Learned estimates of DFT results for materials that may not exist (not calculations).

crystalline Ni3Tc on amorphous Al2O3 with 4.5 O/nm² between them
functional: ML-r²SCAN
remark: a learned potential made the glass; this method failed a lab check
effective work function: 5.47 eV

amorphous Ca-doped WO₃ (10 cation % Ca)
functional: ML-r2SCAN with HSE06's shift
remark: a learned potential made the glass; this method failed a lab check
predicted Tauc gap: 4.07 eV